Estimated by a model fitted to DFT

Crystal & Space group & System & Theory & Remark & Result \\
\hline
diamond cubic Si & Fd-3m & Re on Si's site next to interstitial H & estimated HSE & shallow levels aren't counted & (+2/+1) CTL above the VBM 0.56 eV \\
4H-CSi & #186 & Au$_{\mathrm{C}}$–S$_{\mathrm{C}}$ & ML-predicted HSE & shallow levels aren't counted & acceptor ionization energy (0/−1) 2.23 eV \\
m-HfO$_2$ & - & Li$_{\mathrm{Hf}}$–Li$_{\mathrm{i}}$ & ML-predicted HSE & shallow levels aren't counted & (0/−2) CTL above the VBM 1.44 eV \\
wurtzite ZnO & P63mc & Si on Zn's site next to interstitial Mn & ML-estimated HSE & shallow levels aren't counted & (+4/+3) CTL above the VBM 0.97 eV \\